Predictions of a model fitted to DFT for possibly hypothetical materials (not simulated directly).

[ML-HSE06 with spin–orbit coupling] GaAs0.6875P0.1875Sb0.125/In0.4375Al0.4375Ga0.125P heterojunction on InAs(001) (remark: this method failed a lab check): conduction-band offset (In0.4375Al0.4375Ga0.125P minus GaAs0.6875P0.1875Sb0.125) = 0.42 eV